* hexagonal AlCa6P5 (P63/mcm), neutral vacant phosphorus site (VP), P-rich conditions: ML-DFT-r2SCAN ΔE_f 3.16 eV
* a-SiO2/(V,Tc)O_x/a-HfO2 (V:Tc = 75:25 in the interlayer): ML-DFT-r2SCAN (remark: a learned potential made the glass; this method failed a lab check; the HfO2 is largely crystalline) shift in threshold voltage -0.234 V